Machine-learning estimates, not calculations

Task: estimate the ML-HSE06 result for N at an O site next to Si replacing an O atom in monoclinic ZrO2 (P21/c).
Answer: neutral binding energy 2.96 eV

Q: What does ML-HSE06 give for substitutional B on the Hf site next to interstitial Mn in monoclinic HfO2?
A: The binding energy for B_Hf(-1) + Mn_i(+2) → B_Hf–Mn_i(+1) is 2.43 eV.

Task: estimate the ML-estimated HSE06 result for a complex of an As_O substitution and an extra, interstitial Ni atom in quartz-type GeO2.
Answer: binding energy (positive if they attract) (between neutral defects) 1.25 eV

Q: What does ML-HSE06 give for substitutional lithium on the gallium sublattice next to a V_Sb vacancy in zinc-blende GaSb (remark: shallow levels aren't counted)?
A: The thermodynamic charge transition level (+1/-1) from the valence band is 0.02 eV.

Task: estimate the surrogate HSE06 result for the nearest-neighbour pair of a single Li atom replacing Si and a single F interstitial in α-quartz SiO2.
Answer: reaction energy gain for Li_Si(+1) + F_i(+1) → Li_Si–F_i(+2) 1.55 eV

Task: estimate the ML-estimated HSE06 result for a complex of Ca at a site normally held by Si and an interstitial Co atom at nearest-neighbour separation in 3C-SiC.
Answer: binding energy in the neutral charge state 3.54 eV

Q: What does surrogate r2SCAN give for the 0 state of As interstitial in ZnSe (F-43m) (zinc-blende)?
A: The energy barrier for diffusion (excluding formation) is 0.58 eV.

Task: estimate the ML-estimated HSE06 result for the nearest-neighbour configuration of Be substituting for In and Ga occupying one In site in bixbyite In2O3 (remark: shallow levels aren't counted).
Answer: CBM-referenced depth of ε(0/-1) 1.33 eV

Q: What does ML-estimated HSE06 give for the Ge_Si-P_Si pair in beta-Si3N4 (remark: shallow levels aren't counted)?
A: The CBM-referenced depth of ε(-3/-5) is 0.13 eV.

Q: What does surrogate r2SCAN give for Al atom at an interstitial site [+1] in crystalline InGaZnO4, with Ga and Zn ordered in rows?
A: The migration barrier is 1.3 eV.

Task: estimate the ML-HSE06 result for Fe in place of one Al atom next to Sn substituting for Al in wurtzite AlN (P63mc) (remark: shallow levels aren't counted).
Answer: (0/-2) level measured from the valence band maximum 4.9 eV

Q: What does ML-estimated HSE06 give for N on the O site next to a Ni_Al substitution in rhombohedral LaAlO3 (R-3c)?
A: The binding energy associated with N_O(+3) + Ni_Al(-1) → N_O–Ni_Al(+2) is 1.57 eV.

Task: estimate the estimated r2SCAN result for Nb atom at an interstitial site, q = +2 in bulk hexagonal BN.
Answer: rate-limiting migration barrier 0.68 eV

Task: estimate the ML-HSE06 result for Pd_int with charge +1 in InP (zinc-blende).
Answer: energy barrier for diffusion (excluding formation) 0.48 eV

Q: What does estimated HSE06 give for Y replacing a Sc atom beside Cu on the Sc site in C-type Sc2O3 (remark: shallow levels aren't counted)?
A: The transition level above valence band (-1/-2) is 3 eV.

Q: What does estimated HSE06 give for substitutional N on the Te site and the Na_Cd substitutional defect on neighbouring sites in zinc-blende CdTe?
A: The complex binding energy with E_F at mid-gap is 0.13 eV.

Q: What does ML-HSE06 give for a complex of substitutional Ba on the Ga sublattice and Si substituting for Ga in zinc-blende GaAs?
A: The binding energy of the complex formed via Ba_Ga(+1) + Si_Ga(+1) → Ba_Ga–Si_Ga(+2) is 0.15 eV.

Q: What does ML-predicted HSE06 give for F on O's site next to P on O's site in bixbyite Y2O3?
A: The Fermi-level-dependent binding energy at the conduction band's bottom is 0.2 eV.

Task: estimate the estimated HSE06 result for an interstitial Zn atom as a nearest neighbour of substitutional Cl on the O site in zincite (ZnO) (remark: shallow levels aren't counted).
Answer: E(+3/+1) − E_VBM 2.31 eV

Q: What does estimated HSE06 give for the nearest-neighbour pair of N at a site normally held by O and Si at a site normally held by Ce in fluorite CeO2 (remark: shallow levels aren't counted)?
A: The +5/+4 level, VBM-referenced is 1.26 eV.

Task: estimate the surrogate HSE06 result for interstitial Ge diffusion in Y3Al5O12 (Ia-3d) (garnet, charge 0).
Answer: long-range migration barrier 0.6 eV

Q: What does ML-r2SCAN give for B-site Be with an adjacent B vacancy carrying total charge -4 in BAs (zinc-blende)?
A: The kinetic barrier to long-range diffusion is 3.3 eV.

Q: What does surrogate r2SCAN give for Ni migration by the interstitial mechanism in Ge (Fd-3m) (diamond-cubic, charge +2)?
A: The migration barrier is 0.44 eV.

Q: What does ML-HSE06 give for Te at a site normally held by S in the first coordination shell of the F_i defect in bulk 2H-MoS2?
A: The binding energy in the neutral charge state is 0.19 eV.

Task: estimate the ML-estimated HSE06 result for a single Hf atom replacing Al adjacent to P on the O sublattice in alpha-Al2O3 (R-3c).
Answer: binding energy for Hf_Al(+1) + P_O(+4) → Hf_Al–P_O(+5) -0.99 eV

Q: What does surrogate HSE06 give for interstitial F next to interstitial K in diamond?
A: The binding energy (positive if they attract) (F_i(-1) + K_i(+1) → F_i–K_i(0)) is 1.59 eV.

Task: estimate the surrogate HSE06 result for a nearest-neighbor pair of substitutional hafnium on the magnesium sublattice and fluorine on the oxygen site in rock-salt MgO.
Answer: Fermi-level-dependent binding energy at mid-gap -1.14 eV

Q: What does ML-HSE06 give for interstitial Sn [0] in Si2N2O (orthorhombic)?
A: The migration barrier is 0.85 eV.

Task: estimate the ML-predicted HSE06 result for substitutional N on the O site adjacent to one O atom in an interstitial position in β-Ga2O3.
Answer: binding energy with pair and constituents neutral 0.65 eV

Q: What does surrogate HSE06 give for the Be-on-Zr substitution adjacent to La on the Hf sublattice in Hf0.5Zr0.5O2 in hafnia's polar orthorhombic form, with Hf and Zr in alternate (001) planes?
A: The pair binding energy at total charge +1 is 1.68 eV.

Q: What does ML-r2SCAN give for Hf_Mo + V_Mo complex in Mo (bcc)?
A: The rate-limiting migration barrier is 1.57 eV.

Task: estimate the ML-HSE06 result for the Sn_Ca–V_Ca complex, q = -2 in CaF2 (fluorite-type).
Answer: long-range migration barrier 1.96 eV